Surrogate-model predictions for known or invented materials (not calculations):

At the ML-r2SCAN level, monoclinic VSe5P (Cc) shows a hole DOS mass mdh of 3.15 m_e.